crystal & functional & remark & formation energy [eV/atom] \\
\hline
Se-As-Ge glass (22 at.% As and 15 at.% Ge, balance Se) & ML-r2SCAN+D3 & a learned potential made the glass & -0.10 \\